Output of a DFT surrogate for real and hypothetical materials.

At the ML-r2SCAN+rVV10 level, a (101̄)-oriented surface of monoclinic Ba₆P₂NS (space group P2₁/c) shows a work function of 2.2 eV.

According to ML-r2SCAN+rVV10, a (100)-oriented surface of orthorhombic GeTe (space group Cmcm) has a work function of 4.5 eV.

According to ML-r2SCAN meta-GGA, a (001)-oriented surface of tetragonal Ca₄LaY₈Ti₂N₁₀O₅ (space group P4mm) has a work function of 2.3 eV.

At the ML-r2SCAN meta-GGA level, a (010)-oriented surface of orthorhombic YPd₄AuS (space group Cmmm) shows a work function of 5.2 eV.

At the ML-r2SCAN meta-GGA level, a (110)-oriented surface of orthorhombic Y₃MgScRu (space group Cmmm) shows a work function of 3.1 eV.

According to ML-r2SCAN meta-GGA, a (112)-oriented surface of tetragonal Gd₅Pt₂Sb (space group I4/mcm) has a work function of 2.9 eV.

At the ML-r2SCAN meta-GGA level, a (130)-oriented surface of orthorhombic CuBO₃ (space group Cmmm) shows a work function of 6.8 eV.

At the ML-r2SCAN meta-GGA level, the (11-20) surface of Ba3Bi2SbO5 (space group P3m1) shows a work function of 2.8 eV.

According to ML-r2SCAN meta-GGA, a (101)-oriented surface of orthorhombic BaPtPb (space group Pnma) has a work function of 2.3 eV.

At the ML-r2SCAN meta-GGA level, a (301)-oriented surface of tetragonal Zr₂WGe₂ (space group P4/mbm) shows a work function of 4.1 eV.

According to ML-r2SCAN meta-GGA, a (010)-oriented surface of monoclinic Cr₃RhP₄ (space group Pm) has a work function of 4.9 eV.

According to ML-r2SCAN meta-GGA, a (101̄0)-oriented surface of rhombohedral La₂AsRh₃ (space group R3̄m) has a work function of 2.9 eV.